Crystal  Space group  Functional  Result
GaRuTaO6  P42nm  ML-r2SCAN and HSE06  electronic permittivity 5.6
Ca6ZrTeAs2O16  P21  ML-DFT-r2SCAN  electronic permittivity by r2SCAN 3.5
GaK6SbTe12Y4  P2_1/m  ML-DFT-r2SCAN  electronic permittivity by r2SCAN 6.8
AgInSTe  Cc  ML-r2SCAN and r2SCAN+rVV10  electronic permittivity 8
aluminum selenide Al2Se5  Pca2_1  ML-r2SCAN and r2SCAN+rVV10  electronic permittivity 6.8
cesium sulfide Cs2S  Fm-3m  ML-r2SCAN and r2SCAN+rVV10  electronic permittivity 3.4
H2Lu2O6SeY2  R3  ML-DFT-r2SCAN  electronic permittivity by r2SCAN 4.2
manganese bismuth sulfide Mn3Bi2S6  Cmc2_1  ML-PBEsol+U, on the structure from r2SCAN+rVV10  electronic permittivity 11
Ag2CdGeSe4  I-4  ML-DFT-HSE06  electronic permittivity 7.3
Cd2Mg2STe3  C2  ML-DFT-HSE06  electronic permittivity 5.6
Na2Se  Fm-3m  ML-DFT-r2SCAN  electronic permittivity by r2SCAN 3.5
O14Sb2Sc4Se3  P2_1/c  ML-DFT-r2SCAN  electronic permittivity by r2SCAN 4.0